Estimated by a model fitted to DFT

* zinc-blende GaSb, mobile interstitial N, q = +1: ML-r2SCAN migration barrier 0.73 eV